1. boron phosphide (110)/silica(100) [P41212] heterostructure, lattice match 2: ML-r²SCAN+rVV10 with HSE06 band edges ΔEv (BP relative to SiO2) 3.36 eV
2. I4/m Ba2CaWO6(101) on P63/m Si3N4(10-10): ML-r²SCAN+rVV10 with HSE06 band edges ΔEv (Ba2CaWO6 relative to Si3N4) -1.07 eV
3. R-3m NaHoS2(10-14) on Cmc21 BaMgF4(010), fit 2: ML-r²SCAN+rVV10 with HSE06 band edges (remark: 4f levels left out) ΔEv (NaHoS2 relative to BaMgF4) 5.09 eV
4. germanium monosulfide (001)/dysprosium oxide (110) heterostructure: ML-r²SCAN+rVV10 with HSE06 band edges (remark: 4f levels left out) ΔEv (GeS relative to Dy2O3) 2.84 eV